Properties predicted by machine learning for real and hypothetical materials (not first-principles results).

At the ML-DFT (r2SCAN) level, SrMgP2O7(1 0 0) surface (P21/c) shows a VBM depth below vacuum of 6.2 eV.